{"formula": "Ca(001) on Ga2O3(100) (β-gallia structure)", "xc": "ML-r²SCAN+rVV10 with HSE06 band edges", "electron injection barrier [eV]": -0.24}
{"formula": "Ni(111) on CaTiO3(100) (orthorhombic perovskite structure)", "xc": "ML-r²SCAN+rVV10 with HSE06 band edges", "electron injection barrier [eV]": 0.24}
{"formula": "Sn(100) on Si-terminated La2SiO5(010) (X1 oxyorthosilicate structure)", "xc": "ML-r²SCAN+rVV10 with HSE06 band edges", "electron injection barrier [eV]": 2.24}
{"formula": "NiAl(110) on La2SiO5(−101) (X1 oxyorthosilicate structure)", "xc": "ML-r²SCAN+rVV10 with HSE06 band edges", "electron injection barrier [eV]": 2.58}
{"formula": "Cu3Au(111) on Sc2Si2O7(110) (thortveitite structure)", "xc": "ML-r²SCAN+rVV10 with HSE06 band edges", "electron injection barrier [eV]": 2.09}
{"formula": "Tl(0001) on BN(110) (zinc blende structure)", "xc": "ML-r²SCAN+rVV10 with HSE06 band edges", "electron injection barrier [eV]": 1.74}
{"formula": "AgMg(110) on ZnGa2O4(001) (spinel structure)", "xc": "ML-r²SCAN+rVV10 with HSE06 band edges", "electron injection barrier [eV]": 0.37}
{"formula": "Re(0001) on Li2O(111) (antifluorite structure)", "xc": "ML-r²SCAN+rVV10 with HSE06 band edges", "electron injection barrier [eV]": 5.10}
{"formula": "Sb(0001) on LaScO3(010) (orthorhombic perovskite structure)", "xc": "ML-r²SCAN+rVV10 with HSE06 band edges", "electron injection barrier [eV]": 2.94}
{"formula": "Re(0001) on ThO2(110) (fluorite structure)", "xc": "ML-r²SCAN+rVV10 with HSE06 band edges", "electron injection barrier [eV]": 2.77}
{"formula": "Ta(110) on CuAlO2(01−12) (delafossite structure)", "xc": "ML-r²SCAN+rVV10 with HSE06 band edges", "electron injection barrier [eV]": 1.77}
{"formula": "Pb(001) on WO3(010) (monoclinic tungsten trioxide structure)", "xc": "ML-r²SCAN+rVV10 with HSE06 band edges", "electron injection barrier [eV]": 0.08}
{"formula": "La(111) on BaO-terminated BaZrO3(001) (cubic perovskite structure)", "xc": "ML-r²SCAN+rVV10 with HSE06 band edges", "electron injection barrier [eV]": 0.40}
{"formula": "Ni(111) on SiC(10−10) (4H structure)", "xc": "ML-r²SCAN+rVV10 with HSE06 band edges", "electron injection barrier [eV]": 1.76}
{"formula": "Bi(0001) on ZnO(10−10) (wurtzite structure)", "xc": "ML-r²SCAN+rVV10 with HSE06 band edges", "electron injection barrier [eV]": 0.30}
{"formula": "Sb(0001) on YAlO3(100) (orthorhombic perovskite structure)", "xc": "ML-r²SCAN+rVV10 with HSE06 band edges", "electron injection barrier [eV]": 3.80}
{"formula": "CuZn(110) on LaAlO3(10−10) (rhombohedral perovskite structure)", "xc": "ML-r²SCAN+rVV10 with HSE06 band edges", "electron injection barrier [eV]": 1.87}
{"formula": "Rh(001) on Li2SiO3(100) (lithium metasilicate structure)", "xc": "ML-r²SCAN+rVV10 with HSE06 band edges", "electron injection barrier [eV]": 3.35}
{"formula": "Pt3Sn(111) on HfO2(001) (tetragonal zirconia structure)", "xc": "ML-r²SCAN+rVV10 with HSE06 band edges", "electron injection barrier [eV]": 2.14}
{"formula": "Au(111) on KMgF3(110) (cubic perovskite structure)", "xc": "ML-r²SCAN+rVV10 with HSE06 band edges", "electron injection barrier [eV]": 4.29}
{"formula": "Ir(001) on YVO4(110) (zircon structure)", "xc": "ML-r²SCAN+rVV10 with HSE06 band edges", "electron injection barrier [eV]": 0.75}
{"formula": "Mo(110) on Y2Si2O7(110) (thortveitite structure)", "xc": "ML-r²SCAN+rVV10 with HSE06 band edges", "electron injection barrier [eV]": 1.94}
{"formula": "Pt(001) on NaTaO3(001) (orthorhombic perovskite structure)", "xc": "ML-r²SCAN+rVV10 with HSE06 band edges", "electron injection barrier [eV]": 0.96}
{"formula": "Pd(111) on TiO2-terminated SrTiO3(001) (cubic perovskite structure)", "xc": "ML-r²SCAN+rVV10 with HSE06 band edges", "electron injection barrier [eV]": 0.79}
{"formula": "Ag(001) on BaWO4(101) (scheelite structure)", "xc": "ML-r²SCAN+rVV10 with HSE06 band edges", "electron injection barrier [eV]": 2.66}
{"formula": "Pt(111) on Sr2TiO4(001) (K2NiF4 structure)", "xc": "ML-r²SCAN+rVV10 with HSE06 band edges", "electron injection barrier [eV]": 1.41}
{"formula": "RuAl(110) on BaO-terminated BaTiO3(001) (cubic perovskite structure)", "xc": "ML-r²SCAN+rVV10 with HSE06 band edges", "electron injection barrier [eV]": 1.07}
{"formula": "Co(0001) on HfO2(111) (baddeleyite structure)", "xc": "ML-r²SCAN+rVV10 with HSE06 band edges", "electron injection barrier [eV]": 1.90}
{"formula": "Rh(001) on MgF2(101) (rutile structure)", "xc": "ML-r²SCAN+rVV10 with HSE06 band edges", "electron injection barrier [eV]": 3.67}
{"formula": "Bi(0001) on ZnGa2O4(001) (spinel structure)", "xc": "ML-r²SCAN+rVV10 with HSE06 band edges", "electron injection barrier [eV]": 1.04}
{"formula": "Ti(0001) on SrO-terminated SrTiO3(001) (cubic perovskite structure)", "xc": "ML-r²SCAN+rVV10 with HSE06 band edges", "electron injection barrier [eV]": 0.01}
{"formula": "Cr(110) on SiC(110) (zinc blende structure)", "xc": "ML-r²SCAN+rVV10 with HSE06 band edges", "electron injection barrier [eV]": 0.51}